Rough figures, taken from calculations and perturbed at random

monoclinic HfO2, nearest-neighbour pair of substitutional Sr on the Hf site and the Ta-on-Hf substitution
functional: approximate HSE06
remark: the host may rearrange around Sr_Hf–Ta_Hf(+1)
ε(+1/0) above the valence band maximum: 0.77 eV

β-Ga2O3, Ca in place of one Ga atom
functional: approximate HSE06
energy of the +1/0 transition above the valence band top: 0.15 eV

sapphire (Al2O3), Zn_Al substitutional defect adjacent to a single Mg atom replacing Al
functional: approximate HSE06
thermodynamic +1/0 level above the valence band: 0.78 eV